At the ML-r²SCAN level, Pd4CoTi5 [P4/mmm] shows a small-sphere absorption in water over the 400–700 nm range of 15.9 μm²/μm³.
According to ML-r²SCAN, NiPt4Cu [P3m1] has a small-sphere absorption in water over the 400–700 nm range of 14.9 μm²/μm³.
At the ML-r²SCAN level, Sr2Ni7 [R-3m] shows a small-sphere absorption in water over the 400–700 nm range of 19.4 μm²/μm³.
According to ML-r²SCAN, InPd6Mn5 [P2/m] has a small-sphere absorption in water over the 400–700 nm range of 13.6 μm²/μm³.
At the ML-r²SCAN+rVV10 level, Ba3Cu2Sb4 [C2/m] shows a small-sphere absorption in water over the 400–700 nm range of 14.8 μm²/μm³.
According to ML-r²SCAN, Sb2Ge [Cm] has a small-sphere absorption in water over the 400–700 nm range of 9.2 μm²/μm³.
At the ML-r²SCAN level, Sc6P3As2Te [C2/m] shows a small-sphere absorption in water over the 400–700 nm range of 11.7 μm²/μm³.
According to ML-r²SCAN, ThMn2Co3 [P6/mmm] has a small-sphere absorption in water over the 400–700 nm range of 13.0 μm²/μm³.